{"formula": "a-Si–B–Te (9 at.% Si, 41 at.% B and 50 at.% Te)", "xc": "ML-r²SCAN with HSE06's shift", "remark": "a learned potential made the glass; this method failed a lab check", "estimated E_Tauc [eV]": 1.30}